Machine-learning estimates, not calculations

We ran ML-estimated HSE06 hybrid DFT on Sc on Si's site next to interstitial Mn in diamond cubic Si (Fd-3m) and found that its pair binding energy (positive = bound) for neutral defects is 1.74 eV.